Surrogate-model predictions for known or invented materials (not simulated directly):

When Zn4N2IF in I-42m is calculated with ML-r2SCAN+rVV10, the formation energy from the elements is -0.6 eV per atom.

We ran ML-r2SCAN on TiGa₂GeH₆C₂O₆ in #2 (at 300 K) and found that its lattice contribution to thermal conductivity in the isotopically pure limit is 3.0 W/m-K.

We ran ML-r2SCAN+rVV10 on the aluminum lead tantalum oxide AlPbTaO₆ in #2 and found that its estimated energy gap is 1.8 eV.

When Ra2CrSeO8 in Pnma is calculated with ML-r2SCAN, the electronic contribution to the dielectric constant is 3.3.